A machine-learned model estimated all of the following values to approximate the stated functional; they are not calculations or measurements. Some random noise has been added.

The surrogate DFT-r2SCAN best-site segregation energy for a single Sn atom replacing Si sitting between the TiSb (relaxed from COD 1531830) film and the Si(001) surface (remark: an idealized interface) is about -0.57 eV.
With exchange and correlation described by surrogate DFT-HSE06, the pair binding energy (positive means attraction) for neutral pair from neutral constituents for the Au_i-Cl_i associate in α-SnO (P4/nmm, no. 129) is about 0.7 eV.
With surrogate DFT-r2SCAN, the segregation energy (final minus initial energy as the dopant leaves the semiconductor interior for the best interface site) for an interface between Lu and Si(110) containing substitutional Ga on the Si site (remark: an idealized interface) is -0.9 eV.
The table lists the surrogate DFT-HSE06 pairing energy (neutral pair from neutral constituents, isolated defects minus complex) for gallium replacing aluminum complexed with an interstitial niobium atom in B3 AlAs as about 0.76 eV.
With exchange and correlation described by surrogate DFT-HSE06, the sequential binding energy (energy with which the preformed neutral cluster holds one further neutral interstitial) for Zn at an interstitial site added to a vacancy decorated with two In on adjacent substitutional sites in silicon-I is 3.05 eV.
System: the H interstitial at the Ge(111) face beneath a layer of MoAl5 (relaxed from COD 1522874) (remark: an idealized interface); functional: surrogate DFT-r2SCAN; interface segregation energy (referenced to the dopant inside the semiconductor, negative if the best interface site attracts it): about -0.9 eV.
Modelling Sn(100) on CoSi2(111) with 9.8 atoms/nm² of N between them (remark: not checked against measurements) with surrogate DFT-r2SCAN, one finds that the relaxed separation energy per unit area is about 1.00 J/m2.
As for the Pd(111)/C-terminated WC(0001) junction incorporating Zr at a dose of 3.4e14 cm^-2 (remark: this method has passed no lab check, and failed one on pairs that react), the relaxed work of separation (cost per unit area of detaching the film, with the impurity on the more favourable face) with surrogate r²SCAN+rVV10 comes out at 3.2 J/m2.
Surrogate DFT-HSE06 puts the binding energy (neutral defects, isolated defects minus complex) for the iron-scandium pair (Fe_i–Sc_i) in zincblende GaAs (F-43m) at 1.8 eV.
For substitutional B on the Si site at the boundary between Si(110) and a film of Sn (remark: an idealized interface), the interface segregation energy (referenced to the dopant inside the semiconductor, negative if the best interface site attracts it) at the surrogate DFT-r2SCAN level of theory is about -0.62 eV.
Here the interfacial dopant segregation energy for the N_i defect at the junction of Au3Zn and Si(111) (remark: an idealized interface) is given by surrogate DFT-r2SCAN as -1.81 eV.
We consider an extra Cr atom between lattice sites at the interface that Si(111) forms with Zr5Ge3 (remark: an idealized interface), for which the surrogate DFT-r2SCAN dopant segregation energy is -2.7 eV.
Question: For the C–Te complex (C_Mo–Te_S) in molybdenite (MoS2) (P63/mmc, #194), what is the binding energy (positive if they attract) (between neutral defects) in surrogate DFT-HSE06? Answer: about 0.5 eV.
With exchange and correlation described by surrogate DFT-r2SCAN, the segregation energy (minimum dopant energy over interface sites minus its energy within the semiconductor) for a single S interstitial at the interface that Si(001) forms with a-HfO2 (remark: an idealized interface; a learned potential made the glass) is -1.5 eV.
For a defect pair of B at an interstitial site and a Cd atom occupying a Ga lattice site (B_i–Cd_Ga) in GaP, surrogate DFT-HSE06 gives the association energy (neutral defects, isolated defects minus complex) as about 1.76 eV.
